Estimates for ideal, clean interfaces

ML-r2SCAN+rVV10 run on hexagonal Sm (0001) on a tetragonal Cu2CdSiTe4 (001) substrate (remark: this method failed a lab check: work of separation) finished: work of separation = 1.8 J/m^2
ML-r2SCAN+rVV10 run on Fm-3m Ac(111) on Fm-3m Pt(100) finished: work of separation = 4.5 J/m^2